Surrogate-model predictions

| compound | space group | system | theory | remark | result |
|---|---|---|---|---|---|
| alpha-Al2O3 | - | Li_Al–C_O complex | estimated HSE06 | - | binding energy of the complex ((C_O-Li_Al)[+1] formed from C_O[+3] + Li_Al[-2], > 0 is attractive) 3.62 eV |
| cubic CdTe | - | I_Te–Cl_Te complex | surrogate HSE06 | - | binding energy of the complex (neutral defects, > 0 is attractive) -0.13 eV |
| zinc-blende ZnTe | - | migration of the Pt interstitial, q = +2 | estimated HSE06 | - | migration barrier 0.84 eV |
| Sc2O3 | Ia-3 | Ca migration by the vacancy mechanism, bixbyite, on Sc's site, paired with a vacancy of Sc, charge -4 | ML-predicted r2SCAN | - | migration barrier 2.52 eV |
| monoclinic ZrO2 | P21/c | P on Zr's site next to Si on Zr's site | ML-estimated HSE06 | shallow levels aren't counted | (-1/-3) transition level above the valence band 4.9 eV |
| wurtzite AlN | P6_3mc, hexagonal | Co_i–Te_N complex | surrogate HSE06 | shallow levels aren't counted | (+1/0) donor level above the valence band 4.36 eV |
| ordered Hf0.5Zr0.5O2 | Pc, monoclinic | Te_O–Si_Hf complex, alloy in an ordered configuration | estimated HSE06 | - | binding energy of the complex ((Si_Hf-Te_O)[+4] formed from Si_Hf[0] + Te_O[+4], > 0 is attractive) 2.82 eV |
| wurtzite GaN | P6_3mc, hexagonal | W_Ga–Al_Ga complex | surrogate HSE06 | - | binding energy of the complex ((Al_Ga-W_Ga)[+2] formed from Al_Ga[0] + W_Ga[+2], > 0 is attractive) -0.06 eV |
| α-quartz SiO2 | - | V_O–Sb_Si complex | surrogate HSE06 | - | binding energy of the complex ((Sb_Si-V_O)[0] formed from Sb_Si[0] + V_O[0], > 0 is attractive) 2.5 eV |
| zircon-type HfSiO4 | - | migration of the vanadium interstitial, q = +3 | ML-predicted r2SCAN | - | migration barrier 0.69 eV |
| sinoite (Si2N2O) | - | Ni_i–C_O complex | ML-HSE06 | - | binding energy of the complex (neutral defects, > 0 is attractive) 1.81 eV |
| WS2 | P63/mmc | Zr migration by the interstitial mechanism, bulk 2H, charge +4 | ML-estimated r2SCAN | - | migration barrier 1.44 eV |